{"compound": "ordered CaSn0.5Ge0.5N2", "space_group": "R-3m", "method": "ML-DD-r2SCANH with spin-orbit coupling", "predicted bandgap energy [eV]": 2.73}